Ga₂AsP(001)/CuS₂ interface | ML-r2SCAN with HSE06 band edges (remark: this method failed a lab check) | ΦBn: 1.06 eV